Rough figures, taken from calculations and perturbed at random.

For Al0.5Ga0.5As on (001) GaAs with P substitution for As at the interface (impurity sheet density 1.56×10¹⁴ cm⁻²), we find the approximate r2SCAN segregation energy from bulk Al0.5Ga0.5As to be about 0.06 eV.
With the approximate HSE06 functional, the segregation energy from bulk AlAs for AlAs on GaAs(001) with F incorporated interstitially at the interface (impurity sheet density 1.56×10¹⁴ cm⁻²) works out to about -0.15 eV.
Checked the approximate r2SCAN segregation energy from bulk GaAs for interstitial Li at the GaAs/Ge(001) interface (impurity sheet density 1.55×10¹⁴ cm⁻²) and got -0.23 eV.
With the approximate r2SCAN functional, the segregation energy from bulk Si for substitutional N on Ge or Si sites at the Si0.75Ge0.25/Si(001) interface (impurity sheet density 0.84×10¹⁴ cm⁻²) (remark: another sort of site lies lower; the alloy is an ordered stand-in; a nearly equal site gives another shift) works out to -0.06 eV.
Note on interstitial F at the Si0.5Ge0.5/Si(110) interface (impurity sheet density 0.6×10¹⁴ cm⁻²) (remark: the alloy is an ordered stand-in): segregation energy from bulk Si0.5Ge0.5 with approximate r2SCAN is about 0.02 eV.
As for interstitial F at the Si0.5Ge0.5/Si(110) interface (impurity sheet density 1.19×10¹⁴ cm⁻²) (remark: the alloy is an ordered stand-in), the segregation energy from bulk Si0.5Ge0.5 with approximate HSE06 comes out at about 0.0 eV.
Evaluating the segregation energy from bulk GaAs for a substitutional Mn impurity (Al or Ga site) at the Al0.25Ga0.75As/GaAs(001) interface (impurity sheet density 1.56×10¹⁴ cm⁻²) with approximate r2SCAN gives 0.0 eV.
For AlAs on (001) GaAs with Bi substitution for As at the interface (impurity sheet density 0.78×10¹⁴ cm⁻²), the segregation energy from bulk AlAs expected from approximate r2SCAN is about -0.4 eV.
The approximate HSE06 result for the segregation energy from bulk GaAs of O as an interstitial at the interface of GaAs on Ge(110) (1.46×10¹⁴ per cm²) is -0.77 eV.
Our approximate r2SCAN estimate of the segregation energy from bulk Ge for carbon replacing germanium or silicon at the interface between the Ge layer and the Si0.25Ge0.75(001) substrate (impurity sheet density 1.59×10¹⁴ cm⁻²) (remark: the alloy is an ordered stand-in) is -0.14 eV.
Method: approximate r2SCAN; property: segregation energy from bulk Si0.75Ge0.25; structure: substitutional N on Ge or Si sites at the Si0.75Ge0.25/Si(001) interface (impurity sheet density 0.84×10¹⁴ cm⁻²) (remark: another sort of site lies lower; the alloy is an ordered stand-in; a nearly equal site gives another shift); value: -0.03 eV.
System: a substitutional Mn impurity (Al or Ga site) at the Al0.25Ga0.75N/GaN(0001) interface (impurity sheet density 2.85×10¹⁴ cm⁻²); functional: approximate HSE06; segregation energy from bulk GaN: -0.02 eV.
